Estimated by a model fitted to DFT

ML-estimated r2SCAN+rVV10 gives an orthorhombic Cu3Al(100)/monoclinic MgWO4(010) stack (remark: this method failed a lab check: work of separation) a work of separation per unit area of 0.88 J m-2.
ML-estimated r2SCAN+rVV10 predicts that I4/mcm CuAl2(110) on Fm-3m PbSe(111) (remark: this method failed a lab check: work of separation) has a work of separation per unit area of 0.81 J m-2.
ML-estimated r2SCAN+rVV10 predicts that a hexagonal TaS2(0001)/hexagonal YB2(11-20) stack has a work of separation per unit area of 1.99 J m-2.
ML-estimated r2SCAN+rVV10 gives Pnnm PtGe2(110) on P63/mcm Zr5Al3C(10-10) a work of separation per unit area of 2.76 J m-2.
ML-estimated r2SCAN+rVV10 predicts that a hexagonal MgB2(10-11)/hexagonal Sc2O2S(0001) stack (remark: this method failed a lab check: work of separation) has a work of separation per unit area of 0.92 J m-2.
ML-estimated r2SCAN+rVV10 predicts that Pm-3m ScAl3(100) on Fm-3m Co(111) has a work of separation per unit area of 3.78 J m-2.
ML-estimated r2SCAN+rVV10 gives a cubic Na(110)/cubic SrTl(110) stack a work of separation per unit area of 0.81 J m-2.
ML-estimated r2SCAN+rVV10 gives Ni(111) on Al-ended LiAlO2(101) (γ-LiAlO2 structure) (remark: this method failed a lab check: a work of adhesion's change between two substrates) an interface separation energy of 1.58 J m-2.
ML-estimated r2SCAN+rVV10 gives a cubic Al(111)/hexagonal NbAu2(10-11) stack a work of separation per unit area of 2.96 J m-2.
ML-estimated r2SCAN+rVV10 gives I-42d CuAlTe2(103) on Fm-3m BaF2(110) a work of separation per unit area of 0.41 J m-2.
ML-estimated r2SCAN+rVV10 gives an orthorhombic KCuO2(010)/tetragonal CdSiAs2(110) stack a work of separation per unit area of 0.28 J m-2.
ML-estimated r2SCAN+rVV10 predicts that a cubic Ir(111)/hexagonal Cd(10-11) stack has a work of separation per unit area of 3.16 J m-2.